Estimated by a model fitted to DFT

* monoclinic hafnium oxide, complex of Hf-site Na and Hf-site Y: surrogate HSE06 (remark: shallow levels aren't counted) (0/−) acceptor level above the valence band 0.89 eV